Predictions of a model fitted to DFT for real and hypothetical materials (not calculations).

ML-r2SCAN+rVV10 with HSE06 band edges predicts that the Se(Te) defect in hexagonal ReSeTe [P6_3mc] (in the growth limit that most favours this defect) (remark: further charges may be stable) has an energy of formation for net charge 0 with the electron chemical potential at the VBM of 0.00 eV.

ML-r²SCAN predicts that triclinic CaGa2TiO6 [P-1] has a phonon free energy Fph(600 K) of -37 meV/atom.

ML-r²SCAN predicts that Nb2RuMn [R-3m] has a R at λ = 450 nm of 58.6 %.

ML-r²SCAN predicts that monoclinic Cs3LaF6 [P2_1/c] has an elastic tensor component C66 of 10.3 GPa.

ML-r2SCAN+rVV10 shifted to the HSE06 gap predicts that tetragonal Cs5Ga2Cl5F6 [P4_322] has a photon energy hν at the 1 per micron onset of direct absorption of 6.59 eV.

ML-r²SCAN predicts that tetragonal TaNbRh [P4mm] has an E_coh (SOC) of 6.71 eV/atom.

ML-r²SCAN predicts that orthorhombic Y12Si5In [Immm] has an interband contribution to ε2 at 1 eV of 28.6.

ML-r2SCAN+rVV10 gives triclinic AlO2 [P-1] (temp. 300 K) a lattice thermal conductivity along the c axis of 22.8 W/(m·K).